Surrogate-model predictions

ML-r²SCAN+rVV10 gives C2/m HgCdO2(11-1) on C2/m MgV2O6(001) a work of separation of 0.88 J/m².
ML-r²SCAN+rVV10 gives Im-3m Ta(100) on F-43m CdS(110) (remark: this method failed a lab check: work of separation) a work of separation of 2.32 J/m².
ML-r²SCAN+rVV10 predicts that R3m NiS(11-20) on P-42_1c Pd4S(110) has a work of separation of 2.28 J/m².
ML-r²SCAN+rVV10 predicts that Cmce KO(010) on Fm-3m NiO(100) has a work of separation of 0.57 J/m².
ML-r²SCAN+rVV10 predicts that Im-3m Cs(100) on P-3m1 MgBe2N2(10-11) (remark: this method failed a lab check: work of separation) has a work of separation of 0.22 J/m².
ML-r²SCAN+rVV10 gives CoAl(110) on Li2SiO3(100) (lithium metasilicate structure) (remark: this method failed a lab check: a work of adhesion's change between two substrates) a work of separation of 0.47 J/m².
ML-r²SCAN+rVV10 gives Pmmn CuTe(001) on P63/m Si3N4(10-10) (remark: this method failed a lab check: work of separation) a work of separation of 0.47 J/m².
ML-r²SCAN+rVV10 predicts that Pm-3m TmMg(110) on P63/mmc WB2(10-12) has a work of separation of 3.4 J/m².
ML-r²SCAN+rVV10 predicts that a film of In(101) on ScN(001) (remark: this method failed its lab check) has a work of separation of 0.86 J/m².
ML-r²SCAN+rVV10 gives Fm-3m MgO(100) on I4/mcm RbN3(112) a work of separation of 0.48 J/m².
ML-r²SCAN+rVV10 predicts that Immm V3B4(110) on P6/mmm LaGa2(10-12) has a work of separation of 2.54 J/m².
ML-r²SCAN+rVV10 predicts that Pnma PtSi(011) on Fm-3m MnS(100) (remark: this method failed a lab check: work of separation) has a work of separation of 1.14 J/m².
ML-r²SCAN+rVV10 predicts that Pnma Ca2Si(100) on Pnma BaCl2(100) has a work of separation of 0.61 J/m².
ML-r²SCAN+rVV10 predicts that P-42_1c Pd4Se(110) on Fd-3m LaRu2(110) has a work of separation of 4.03 J/m².
ML-r²SCAN+rVV10 gives P6_3/mmc Tc(10-10) on P3_121 BeF2(10-11) (remark: this method failed a lab check: work of separation) a work of separation of 0.79 J/m².
ML-r²SCAN+rVV10 gives P63/mmc V2AlC(0001) on Pnma Ir2Si(010) a work of separation of 5.79 J/m².
ML-r²SCAN+rVV10 predicts that P-62m TaN(11-20) on Fm-3m TiC(100) has a work of separation of 1.3 J/m².
ML-r²SCAN+rVV10 predicts that Im-3m Ta(110) on P63/mmc CuS(0001) has a work of separation of 4.18 J/m².
ML-r²SCAN+rVV10 predicts that P4/mbm Hf3Si2(110) on Fm-3m BaTe(100) (remark: this method failed a lab check: work of separation) has a work of separation of 1.15 J/m².
ML-r²SCAN+rVV10 predicts that Fm-3m CaO(100) on R-3m BaTiF6(11-20) has a work of separation of 0.51 J/m².
ML-r²SCAN+rVV10 predicts that I4/m Ti5Te4(110) on P4/nmm SrHCl(001) (remark: this method failed a lab check: work of separation) has a work of separation of 0.19 J/m².
ML-r²SCAN+rVV10 gives a film of Au(001) on NiSi(111) (remark: this method has passed no lab check, and failed one on pairs that react) a work of separation of 2.55 J/m².
ML-r²SCAN+rVV10 gives Pm-3m YMg(110) on Cmcm TaB(111) a work of separation of 3.12 J/m².
ML-r²SCAN+rVV10 gives Fm-3m CaF2(111) on I4/mmm Na2HgO2(001) a work of separation of 0.41 J/m².
ML-r²SCAN+rVV10 predicts that P63/mmc Ti2AlN(10-10) on Fm-3m ThO2(111) (remark: this method failed a lab check: work of separation) has a work of separation of 0.81 J/m².
ML-r²SCAN+rVV10 gives P4/mmm CuAu(001) on P-3m1 Ge2As2Te5(0001) (remark: this method failed a lab check: work of separation) a work of separation of 1.5 J/m².
ML-r²SCAN+rVV10 predicts that Pm-3m FeNi3(100) on R-3m CsICl2(10-11) (remark: this method failed a lab check: work of separation) has a work of separation of 1.91 J/m².
ML-r²SCAN+rVV10 gives P-3m1 Mg3Sb2(10-11) on I4/mmm Sr4As2O(110) a work of separation of 1.07 J/m².
ML-r²SCAN+rVV10 predicts that I4/mmm MoSi2(001) on C2/m In2Si2O7(010) (remark: this method failed a lab check: work of separation) has a work of separation of 2.53 J/m².
ML-r²SCAN+rVV10 predicts that I4/mcm CoSn2(101) on Pmmn Cu3Al(001) has a work of separation of 2.05 J/m².
ML-r²SCAN+rVV10 predicts that P-4m2 AlGaAs2(112) [zincblende (110)] on P-4m2 AlInAs2(112) [zincblende (110)] has a work of separation of 1.71 J/m².
ML-r²SCAN+rVV10 gives P-3m1 Hf2N2S(0001) on Fm-3m GeTe(100) a work of separation of 0.52 J/m².